{"compound": "Al2Ge2O7", "space_group": "C2/m, No. 12", "method": "ML-DFT-HSE06", "estimated VBM–CBM gap [eV]": 5.76}